Estimated by a model fitted to DFT

| Compound | Symmetry | System | Method | Remark | Result |
|---|---|---|---|---|---|
| zinc-blende SiGe | F-43m, No. 216 | iron at an interstitial site paired with an antimony substitutional on silicon, long-range-ordered alloy | surrogate HSE06 | shallow levels aren't counted | (2+/+) CTL above the VBM 0.16 eV |
| ZnO | P63mc | Mo migration by the interstitial mechanism, wurtzite, charge +2 | estimated r2SCAN | - | migration barrier 1 eV |
| molybdenite (MoS2) | P63/mmc, No. 194 | manganese at an interstitial site paired with a titanium substitutional on molybdenum | ML-estimated HSE06 | - | complex binding energy (energy cost of separating the pair) for neutral pair from neutral constituents 3.38 eV |
| HfO2 | Pca21, No. 29 | phosphorus substitutional on hafnium paired with a lanthanum substitutional on hafnium | ML-HSE06 | - | complex binding energy (energy cost of separating the pair) for (La_Hf–P_Hf)^2- from La_Hf^- + P_Hf^- 0.28 eV |
| 4H-SiC | - | palladium substitutional on silicon paired with an aluminum substitutional on silicon | ML-predicted HSE06 | shallow levels aren't counted | (-/2-) CTL above the VBM 1.59 eV |
| Si-I | - | silicon self-interstitial paired with hydrogen at an interstitial site | surrogate HSE06 | - | complex binding energy (energy cost of separating the pair) for (H_i–Si_i)^+ from H_i^+ + Si_i^0 2.53 eV |
| rutile GeO2 | P42/mnm, No. 136 | sodium at an interstitial site paired with an indium substitutional on germanium | ML-estimated HSE06 | - | complex binding energy (energy cost of separating the pair) for (In_Ge–Na_i)^+ from In_Ge^0 + Na_i^+ 0.22 eV |
| diamond-cubic Ge | - | copper at an interstitial site paired with a platinum substitutional | ML-HSE06 | - | complex binding energy (energy cost of separating the pair) for (Pt_Ge–Cu_i)^- from Pt_Ge^2- + Cu_i^+ 0.87 eV |
| cubic BN | - | beryllium at an interstitial site paired with an oxygen substitutional on nitrogen | surrogate HSE06 | shallow levels aren't counted | (0/-) CTL above the VBM 5.26 eV |
| cubic Sc2O3 | Ia-3, No. 206 | chromium at an interstitial site paired with a cadmium substitutional on scandium | surrogate HSE06 | - | complex binding energy (energy cost of separating the pair) for (Cd_Sc–Cr_i)^3+ from Cd_Sc^0 + Cr_i^3+ 0.52 eV |
| C | Fd-3m | N on C's site next to Si on C's site | ML-estimated HSE06 | - | complex binding energy (energy cost of separating the pair) for neutral pair from neutral constituents 1 eV |
| ZrHfO4 | Pc, No. 7 | potassium substitutional on hafnium paired with a copper substitutional on zirconium, long-range-ordered alloy | ML-predicted HSE06 | - | complex binding energy (energy cost of separating the pair) for neutral pair from neutral constituents 1.89 eV |
| ZnGaInO4 | P2/m, No. 10 | fluorine at an interstitial site paired with a lanthanum substitutional on gallium, long-range-ordered alloy | ML-predicted HSE06 | - | complex binding energy (energy cost of separating the pair) for (La_Ga–F_i)^2+ from La_Ga^+ + F_i^+ 0.67 eV |
| wurtzite AlN | - | lithium at an interstitial site paired with a manganese substitutional on aluminum | ML-estimated HSE06 | - | complex binding energy (energy cost of separating the pair) for n-type limit, E_F = E_c 0.82 eV |
| ceria (CeO2) | Fm-3m, No. 225 | carbon substitutional on oxygen paired with an aluminum substitutional on cerium | ML-estimated HSE06 | - | complex binding energy (energy cost of separating the pair) for (Al_Ce–C_O)^6+ from Al_Ce^0 + C_O^6+ 1.85 eV |
| corundum Al2O3 | - | vacancy-assisted diffusion of substitutional rhenium on aluminum sites, 4- charge state | ML-estimated HSE06 | - | migration barrier 2.63 eV |